Estimated by a model fitted to DFT

I-42d CuInSe2(110)/R-3m KBiS2(10-14) interface / ML-r2SCAN+rVV10 / work of separation (WoS): 0.5 J/m²
I4/mcm Hf2Si(001)/Pm-3m RuAl(110) interface / ML-r2SCAN+rVV10 / work of separation (WoS): 4.6 J/m²
Pbcn Mo2C(111)/Pm-3n Mo3Ge(100) interface / ML-r2SCAN+rVV10 / work of separation (WoS): 4.8 J/m²
I4/mmm Sr2ZnN2(001)/Pm-3m KTaO3(110) interface / ML-r2SCAN+rVV10 / work of separation (WoS): 0.9 J/m²
I4/mmm VNi3(001) on Pm-3m SmRh(100) / ML-r2SCAN+rVV10 / work of separation (WoS): 4.8 J/m²
Pnma IrGe(001)/P63/mmc BaNiO3(10-10) interface / ML-r2SCAN+rVV10 (remark: this method failed a lab check: work of separation) / work of separation (WoS): 1.3 J/m²
P63/mmc Zn(0001)/Pna21 MgGeN2(100) interface / ML-r2SCAN+rVV10 (remark: this method failed a lab check: work of separation) / work of separation (WoS): 1.5 J/m²
Fm-3m Pt(100)/P63cm GdInO3(10-10) interface / ML-r2SCAN+rVV10 (remark: this method failed a lab check: work of separation) / work of separation (WoS): 2.1 J/m²
P4/mmm SrNb4O6(001)/Cmcm TaB(010) interface / ML-r2SCAN+rVV10 / work of separation (WoS): 2.2 J/m²
Cmcm TiSi2(010)/P42/nmc ZrO2(100) interface / ML-r2SCAN+rVV10 (remark: this method failed a lab check: work of separation) / work of separation (WoS): 2.6 J/m²
P-3m1 Hf2N2S(0001) on 4H SiC(0001)A / ML-r2SCAN+rVV10 / work of separation (WoS): 4.1 J/m²
P4/mmm NbIr(110) on P42/mnm RuO2(110) / ML-r2SCAN+rVV10 / work of separation (WoS): 4.1 J/m²
P42/mnm MnF2(100)/R-3c TeO3(0001) interface / ML-r2SCAN+rVV10 / work of separation (WoS): 1 J/m²
Fm-3m CoSi2(111)/P63/mmc Os(10-10) interface / ML-r2SCAN+rVV10 / work of separation (WoS): 4.4 J/m²
P4/nmm SrHBr(001)/I41/amd ScPO4(110) interface / ML-r2SCAN+rVV10 / work of separation (WoS): 0.3 J/m²
Pm-3m SmRh(110)/P-31c Ti6O(10-10) interface / ML-r2SCAN+rVV10 / work of separation (WoS): 3.4 J/m²
Fd-3m LuRh2(111)/Fm-3m Pt(100) interface / ML-r2SCAN+rVV10 / work of separation (WoS): 4.9 J/m²
Pn-3m Cu2O(110) on I-42d ZnSnSb2(100) / ML-r2SCAN+rVV10 / work of separation (WoS): 0.9 J/m²
Pa-3 MgTe2(100) on C2/c BiVO4(010) / ML-r2SCAN+rVV10 / work of separation (WoS): 0.9 J/m²
Pm-3n Nb3Au(111) on Fm-3m BaF2(111) / ML-r2SCAN+rVV10 (remark: this method failed a lab check: work of separation) / work of separation (WoS): 1.4 J/m²
Fm-3m TiC(100)/Fm-3m LaMg3(111) interface / ML-r2SCAN+rVV10 / work of separation (WoS): 2 J/m²
I4/mcm Mo5Si3(100)/Pm-3m LiTl(100) interface / ML-r2SCAN+rVV10 / work of separation (WoS): 2.1 J/m²
P4132 Nb3Al2C(100) on Cmmm Ta5B6(010) / ML-r2SCAN+rVV10 / work of separation (WoS): 4.9 J/m²
Fd-3m Gd2Ti2O7(110) on Fm-3m Rb2PbCl6(110) / ML-r2SCAN+rVV10 / work of separation (WoS): 0.9 J/m²